Surrogate-model predictions

Compound; Functional; Remark; Result
P-3m1 SnSe2(0001) on R-3m RbTbS2(10-14); surrogate r2SCAN+rVV10; -; ideal work of separation (W_sep) 0.3 J/m²
Pm-3m TaIr3(100) on Pm-3m YZn(110); surrogate r2SCAN+rVV10; -; ideal work of separation (W_sep) 4.5 J/m²
I4/m Ti4O5(101) on Pm-3m AuZn(100); surrogate r2SCAN+rVV10; -; ideal work of separation (W_sep) 3.1 J/m²
Cmcm ScSi(010) on P21/m TaSe3(10-2); surrogate r2SCAN+rVV10; -; ideal work of separation (W_sep) 1.6 J/m²
B-terminated YB2(0001)/K(110) interface; surrogate r2SCAN+rVV10; this method has passed no lab check, and failed one on pairs that react; separation work 1.9 J/m²
Pnnm PtGe2(010) on P6/mmm NbAu2(10-11); surrogate r2SCAN+rVV10; -; ideal work of separation (W_sep) 2.5 J/m²
Im-3m Ta(100) on C2/m TiO(20-1); surrogate r2SCAN+rVV10; -; ideal work of separation (W_sep) 2.9 J/m²
Pmmn Ag3Sn(001) on C2/m TiO(001); surrogate r2SCAN+rVV10; -; ideal work of separation (W_sep) 1.9 J/m²
Fm-3m ZrB12(110) on P63/mmc NbSe2(0001); surrogate r2SCAN+rVV10; -; ideal work of separation (W_sep) 1.6 J/m²
Pm-3m YAg(100) on Fm-3m LuN(100); surrogate r2SCAN+rVV10; this method failed a lab check: work of separation; ideal work of separation (W_sep) 1.6 J/m²
Fm-3m ScB12(100) on Pna21 ZnSiN2(010); surrogate r2SCAN+rVV10; this method failed a lab check: work of separation; ideal work of separation (W_sep) 3.7 J/m²
Fddd TiSi2(010) on P4/nmm PbClF(001); surrogate r2SCAN+rVV10; this method failed a lab check: work of separation; ideal work of separation (W_sep) 0.6 J/m²